Machine-learning estimates for materials that may not exist (not simulated directly).

According to ML-r²SCAN, Mg3Zn14In7Si3Ni22 [P-4m2, No. 115] has a Debye-averaged speed of sound of 2.86 km s⁻¹.
At the ML-r2SCAN+U level, GdIr3(BO3)4 [R32, No. 155] shows a Debye-averaged speed of sound of 3.16 km s⁻¹.
At the ML-r²SCAN level, BaZr9Ta5Al3Mo3 [P-1, No. 2] shows a Debye-averaged speed of sound of 2.58 km s⁻¹.
According to ML-r²SCAN, BaGeF6 [Fm-3m, No. 225] has a Debye-averaged speed of sound of 2.45 km s⁻¹.